crystal, space group, case, functional, remark, result
ordered Hf1.5Ti1.5NbB8, Immm, -, ML-DFT (r2SCAN), -, elastic constant (C66) 237.6 GPa
LiBeN, P2_1/c, Te_N center, ML-r2SCAN with HSE06 band edges, further charges may be stable, transition level below conduction band (+1/0) 0.50 eV
cubic Ca(111)/perovskite GdGaO3(110), -, -, ML-r2SCAN+rVV10 with HSE06 band edges, this method failed a lab check; 4f levels left out, hole barrier 4.23 eV
Sr2Au4ZnRu3, P-4m2, -, ML-DFT (r2SCAN), -, reflectance (650 nm) 57.7 %
ordered K0.75Li0.25Si, P2_1/c, -, ML-DFT (r2SCAN), -, elastic constant (C33) 34 GPa
Zn3CoAl8O16, P-4m2, -, ML-r2SCAN+U, -, log moment slope with log volume 0.02
Ge2NiRu, P4/mmm, -, ML-DFT (r2SCAN), -, lowest plasma frequency 3.74 eV
Mg2Zr2SbPd2Rh4, P-6m2, -, ML-DFT (r2SCAN), -, sunlight absorbed by an opaque piece 45.4 %
NiNbZn4, P4332, -, ML-DFT (r2SCAN), -, elastic constant (C12) 98 GPa
Ca3GeO4, Cm, -, ML-hybrid DFT (HSE06), -, predicted least direct gap 3.12 eV
SrMg2Zn2O5, Amm2, -, ML-DFT (r2SCAN), -, cohesive energy 4.60 eV/atom
RbNa2BSe3, Pmmn, -, ML-r2SCAN+rVV10, -, hole mass (along c) 2.02 m_e
In4N3Se, I-42m, -, ML-r2SCAN+rVV10, -, sunlight absorbed by an opaque piece 71.4 %
Hf2Co3Ni, R-3m, -, ML-DFT (r2SCAN), -, permittivity at 633 nm (ε1) -3.3
Y10Sc2In9Ag3, P-1, -, ML-DFT (r2SCAN), -, rms Fermi velocity 2.56 ×10⁵ m/s
HfCuAl, P-62m, -, ML-DFT (r2SCAN), -, absorption of a small sphere in water (400 to 700 nm) 13.6 μm²/μm³